Estimates, from a fitted model

Table. ML-estimated enthalpy of formation [eV/at.].
Fe2Ga, -0.13
SbIO (Pnma, #62), -0.93
iron tetrachloride (FeCl4), -0.87
Pr2FeO10, -1.91
FeIn, 0.02
copper(II) iodide (CuI2), -0.23
BSb3O9, -1.73
AgH2 (P4_2/mnm, #136), 0.22
K4Ge3Te9, -0.57
Ta5O2, -1.22
InRb, -0.21
PdY, -0.86
SiRhCl7, -1.10
Te1.12In0.88 (Fd-3m, #227), -0.39
Ag2CuCl4, -0.70
Li1.9Sn0.1, -0.05